{"compound": "Zr7Be8V3Zn6Mo24(1 0 0) surface", "space_group": "#44", "method": "ML-r²SCAN", "specific surface energy [J/m2]": 2.5}
{"compound": "ordered BaSb0.5As0.5(1 5 0) surface", "space_group": "#63", "method": "ML-r²SCAN+rVV10", "specific surface energy [J/m2]": 0.6}
{"compound": "AlGa2FeCo8(1 0 1) surface", "space_group": "#123", "method": "ML-r²SCAN", "specific surface energy [J/m2]": 2.4}
{"compound": "CdNb2(1 1 0) surface", "space_group": "#139", "method": "ML-r²SCAN", "specific surface energy [J/m2]": 1.7}